Ta5VRh2 (P-4m2) / ML-r²SCAN, quasi-harmonic to first order / average linear CTE at 300 K (r2SCAN) 6 10⁻⁶/K
Hf3Ti2Nb2Si2C3 (No. 42) / ML-r²SCAN, quasi-harmonic to first order / average linear CTE at 300 K (r2SCAN) 6 10⁻⁶/K
ScFe2Ge2 (No. 57) / ML-r²SCAN, quasi-harmonic to first order / average linear CTE at 300 K (r2SCAN) 12 10⁻⁶/K
ScFe2RhO6 (No. 15) / ML-r²SCAN, quasi-harmonic to first order / average linear CTE at 300 K (r2SCAN) 4 10⁻⁶/K
MgSiAs2 (I-42d) / ML-r2SCAN / average linear thermal expansion coefficient at 300 K 5 10⁻⁶/K
La2Cu2O5 (No. 33) / ML-r²SCAN, quasi-harmonic to first order / average linear CTE at 300 K (r2SCAN) 9 10⁻⁶/K
CaMnGe2O6 (No. 15) / ML-r²SCAN+U / average linear thermal expansion coefficient at 300 K 10 10⁻⁶/K
Sc2SnPd12Pb2 (P-6m2) / ML-r2SCAN / average linear thermal expansion coefficient at 300 K 14 10⁻⁶/K
Hf4Al5CoPt (P-4) / ML-r2SCAN / average linear thermal expansion coefficient at 300 K 8 10⁻⁶/K
YSbO4 (No. 13) / ML-r²SCAN, quasi-harmonic to first order / average linear CTE at 300 K (r2SCAN) 6 10⁻⁶/K
SrRuO3 (Pnma) / ML-r2SCAN / average linear thermal expansion coefficient at 300 K 8 10⁻⁶/K
SrCoIn4 (Cmcm) / ML-r2SCAN / average linear thermal expansion coefficient at 300 K 17 10⁻⁶/K
CeZr3Si2O12 (No. 1) / ML-r²SCAN, quasi-harmonic to first order / average linear CTE at 300 K (r2SCAN) 6 10⁻⁶/K
Tb3CuGa3 (No. 12) / ML-r²SCAN, quasi-harmonic to first order / average linear CTE at 300 K (r2SCAN) 12 10⁻⁶/K
NaRhGeO4 (No. 11) / ML-r²SCAN, quasi-harmonic to first order / average linear CTE at 300 K (r2SCAN) 10 10⁻⁶/K
Lu8Y7AlO16(O2)8 (No. 8) / ML-r²SCAN, quasi-harmonic to first order / average linear CTE at 300 K (r2SCAN) 6 10⁻⁶/K
Y2Ti4Zn3As2Au2 (No. 189) / ML-r2SCAN / average linear thermal expansion coefficient at 300 K 11 10⁻⁶/K
SrSc2S4 (Fd-3m) / ML-r²SCAN, quasi-harmonic to first order / average linear CTE at 300 K (r2SCAN) 8 10⁻⁶/K
Zr10Zn3Ca3 (No. 191) / ML-r²SCAN+rVV10, quasi-harmonic to first order / average linear CTE at 300 K (r2SCAN) 9 10⁻⁶/K
KAl2ZnIn3P6 (No. 40) / ML-r2SCAN / average linear thermal expansion coefficient at 300 K 8 10⁻⁶/K
MgIr2Zn6 (No. 166) / ML-r²SCAN, quasi-harmonic to first order / average linear CTE at 300 K (r2SCAN) 13 10⁻⁶/K
Cu4Sn3I2O4 (No. 129) / ML-r²SCAN+rVV10 / average linear thermal expansion coefficient at 300 K 21 10⁻⁶/K
Nb4In2CN (No. 139) / ML-r²SCAN, quasi-harmonic to first order / average linear CTE at 300 K (r2SCAN) 7 10⁻⁶/K
UTi3C4 (Pm-3m) / ML-r2SCAN / average linear thermal expansion coefficient at 300 K 7 10⁻⁶/K
Bi12O15N2 (No. 155) / ML-r²SCAN, quasi-harmonic to first order / average linear CTE at 300 K (r2SCAN) 11 10⁻⁶/K
Be2Al6O11 (No. 2) / ML-r²SCAN, quasi-harmonic to first order / average linear CTE at 300 K (r2SCAN) 6 10⁻⁶/K
ThHfN2Se (No. 11) / ML-r2SCAN / average linear thermal expansion coefficient at 300 K 6 10⁻⁶/K
Mn3Al2C (No. 213) / ML-r2SCAN / average linear thermal expansion coefficient at 300 K 12 10⁻⁶/K
MnB (No. 62) / ML-r2SCAN / average linear thermal expansion coefficient at 300 K 7 10⁻⁶/K
Hf4MnGa2N (No. 166) / ML-r²SCAN, quasi-harmonic to first order / average linear CTE at 300 K (r2SCAN) 9 10⁻⁶/K
Nb15V5Ga12 (I4/m) / ML-r2SCAN / average linear thermal expansion coefficient at 300 K 8 10⁻⁶/K
Y3GaTe6 (No. 36) / ML-r²SCAN, quasi-harmonic to first order / average linear CTE at 300 K (r2SCAN) 12 10⁻⁶/K